Surrogate-model predictions

Formula & Method & Remark & Result \\
\hline
Pnma GdGaO$_3$(100) with a Pcca BiGaO$_3$(001) overlayer & estimated r2SCAN+rVV10 & - & work of interfacial separation 1.8 J m⁻² \\
Pm-3m ScAl$_3$(110) with a Pm-3m YbHg(110) overlayer & estimated r2SCAN+rVV10 & - & work of interfacial separation 2 J m⁻² \\
P63/mmc MnTe(0001) on P-3m1 CaZn2P2(0001) & estimated r2SCAN+rVV10 & - & work of interfacial separation 0.5 J m⁻² \\
P2$_1$2$_1$2 As$_2$SO$_6$(001) with a Fm-3m ZrN(100) overlayer & estimated r2SCAN+rVV10 & this method failed a lab check: work of separation & work of interfacial separation 2 J m⁻² \\
P21 HfZrO4(001) [ferroelectric hafnia (100)] on I-42m Zr3GeO8(001) & estimated r2SCAN+rVV10 & - & work of interfacial separation 3.4 J m⁻² \\
Fd-3m LuIr$_2$(100) with a Fm-3m Au(100) overlayer & estimated r2SCAN+rVV10 & - & work of interfacial separation 3.5 J m⁻² \\
Pnma TiB(001) with a Cmcm ScGe$_2$(010) overlayer & estimated r2SCAN+rVV10 & - & work of interfacial separation 3.5 J m⁻² \\
P4/nmm LaOCl(001) with a Cmmm Ta$_5$B$_6$(111) overlayer & estimated r2SCAN+rVV10 & this method failed a lab check: work of separation & work of interfacial separation 0.7 J m⁻² \\
P6/mmm Li$_3$N(11-20) with a Cmcm BaPdS$_2$(110) overlayer & estimated r2SCAN+rVV10 & - & work of interfacial separation 1.2 J m⁻² \\
P3112 V6C5(0001) on Fddd TiGe2(010) & estimated r2SCAN+rVV10 & - & work of interfacial separation 4 J m⁻² \\
P6/mmm LaCu$_2$(10-11) with a P2$_1$/m Pt$_6$Si$_5$(001) overlayer & estimated r2SCAN+rVV10 & - & work of interfacial separation 2.8 J m⁻² \\
Ce(001) on a BiOCl(001) (matlockite type) substrate & estimated r2SCAN+rVV10 & this method failed a lab check: a work of adhesion's change between two substrates & work of separation (WoS) 1.1 J m⁻² \\
C2/m In$_2$Ge$_2$O$_7$(110) with a Pbcn FeAl$_3$Si$_2$(100) overlayer & estimated r2SCAN+rVV10 & this method failed a lab check: work of separation & work of interfacial separation 1.9 J m⁻² \\
F-43m SiC(100) with a R3m GeTe(11-20) overlayer & estimated r2SCAN+rVV10 & - & work of interfacial separation 3 J m⁻² \\
Co(0001) on a C(111) (diamond structure) substrate & estimated r2SCAN+rVV10 & this method failed its lab check & work of separation (WoS) 2.4 J m⁻² \\
P6/mmm YCo$_5$(10-10) with a Pm-3m SrTl(100) overlayer & estimated r2SCAN+rVV10 & - & work of interfacial separation 2.7 J m⁻² \\
Pnma IrGe(001) on Fm-3m YSb(100) & estimated r2SCAN+rVV10 & - & work of interfacial separation 1.6 J m⁻² \\
Fd-3m Si(100) with a Cc Cu$_2$GeSe$_3$(010) overlayer & estimated r2SCAN+rVV10 & - & work of interfacial separation 1.7 J m⁻² \\
Pm-3m HoHg(111) with an I4/mmm Hf$_3$Te$_2$(001) overlayer & estimated r2SCAN+rVV10 & - & work of interfacial separation 1.3 J m⁻² \\
Cmcm ZrGe$_2$(010) with a Pm-3m TbHg(110) overlayer & estimated r2SCAN+rVV10 & - & work of interfacial separation 2.5 J m⁻² \\
P6/mmm BaAg$_5$(10-10) with a P6$_3$/mmc Ti(0001) overlayer & estimated r2SCAN+rVV10 & - & work of interfacial separation 2.8 J m⁻² \\
F-43m YNiBi(110) on P3121 BeF2(10-11) & estimated r2SCAN+rVV10 & - & work of interfacial separation 1 J m⁻² \\
Pm-3m PaIr$_3$(100) with a Cmcm ZrSi$_2$(001) overlayer & estimated r2SCAN+rVV10 & - & work of interfacial separation 4.8 J m⁻² \\
P6/mmm YSi2(11-20) on P63/mmc MnSb(10-11) & estimated r2SCAN+rVV10 & - & work of interfacial separation 1.7 J m⁻² \\